Estimated by a model fitted to DFT

When a vacancy on the silicon site beside substitutional arsenic on the carbon sublattice in 4H-SiC is calculated with surrogate HSE06, the neutral-state association energy is 4.85 eV.
When Al on Hf's site next to Be on Hf's site in monoclinic HfO2 is calculated with ML-HSE06, the binding energy for E_F pinned at mid-gap is -0.03 eV.
When the Cl_N-V_N pair in wurtzite GaN is calculated with estimated HSE06, the binding energy with pair and constituents neutral is 1.27 eV.
We ran ML-estimated HSE06 on the first-neighbour pair formed by the Sc-on-Si substitution and a vacant O site in α-quartz SiO2 and found that its binding energy for Sc_Si(-1) + v_O(0) → Sc_Si–v_O(-1) is 0.4 eV.
We ran surrogate HSE06 on the In-on-B substitution in the first coordination shell of a single Mg atom replacing B in zinc-blende BN and found that its binding energy of the -1 complex is -0.23 eV.
We ran estimated HSE06 on Mg on Ga's site next to interstitial Ga in monoclinic Ga2O3 and found that its binding energy for all-neutral constituents is 4.17 eV.
We ran surrogate HSE06 on the Ag_C-Br_C complex in cubic diamond (C) and found that its fixed-charge binding energy for Ag_C(0) + Br_C(+2) → Ag_C–Br_C(+2) is 4.76 eV.
When Bi on Si's site next to interstitial Cl in diamond cubic Si is calculated with ML-HSE06, the energy lowering upon pairing, Bi_Si(0) + Cl_i(0) → Bi_Si–Cl_i(0) is 0.58 eV.